Learned estimates of DFT results (not first-principles results)

With ML-r2SCAN with HSE06 band edges, we obtain for $\mathrm{Mn_{Zn}}$ in ZnSiAsP [Cc] (Δμ at the growth limit of lowest defect ΔH$_f$) (remark: further charges may be stable) a defect formation energy E^f for a mid-gap Fermi level of 0.22 eV. With ML-r2SCAN+rVV10, we obtain for the (001) surface of PdTeCl$_2$ [P-1] an ionization potential of 7.00 eV. With ML-r2SCAN+rVV10 with HSE06 band edges, we obtain for Mg_{Na} in LiNaSe2Zn [P3m1, trigonal] (in the growth that favours it most) (remark: further charges may be stable) a defect formation energy E^f for a mid-gap Fermi level of 0.14 eV. With ML-r²SCAN, we obtain for melt-quenched amorphous Fe$_{31}$Ni$_{40}$Co$_{21}$Zr$_8$ (remark: a learned potential made the glass) a ρ of 8.33 g/cc. With ML-r²SCAN, we obtain for the (110) surface of RhAc [Pm-3m] a surface energy per unit area of 0.79 J m⁻². With ML-HSE06 with spin-orbit coupling where it matters, over all directions, we obtain for Hg2SO4 [P2/c] an electron band mass of 0.48 m0. With ML-r2SCAN+rVV10, we obtain for Fddd TiSi2(010) on Pbcn V2C(110) (remark: this method failed a lab check) a work of separation of 4.56 J m⁻². Calculations on $\mathrm{V_{Se}}$ in Ag$_2$CaGeSe$_4$ [I222] (Δμ at the growth limit of lowest defect ΔH$_f$) with ML-r2SCAN+rVV10 with HSE06 band edges (remark: further charges may be stable) yield a defect formation energy E^f for a mid-gap Fermi level of 0.98 eV. With ML-r2SCAN with HSE06 band edges, we obtain for $\mathrm{O_{F}}$ in trigonal K$_2$GeF$_6$ (remark: further charges may be stable) an E(0/+) - E$_{VBM}$ of 1.83 eV. Calculations on a neutral N vacancy in V4N [Pm-3m] (N-rich) with ML-r²SCAN yield an E$_{form}$ of 3.83 eV. With ML-r²SCAN, we obtain for Ra$_2$GeSi$_3$O$_{10}$ [P2$_1$] an estimated band gap of 4.78 eV. With ML-HSE, we obtain for ZrCuGd$_2$O$_6$ [Ibca] an ε(0) of 17.7.